compound  symmetry  system  method  remark  (+/0) donor level above the valence band [eV]
Li4Ba3Si2N6  Pm-3  interstitial N  ML-DD-RSH-CAM  further charges may be stable  1.43
SrCO3 (strontium carbonate)  C2/c  native C interstitial (C_i)  ML-r²SCAN with HSE06 band edges  further charges may be stable  3.29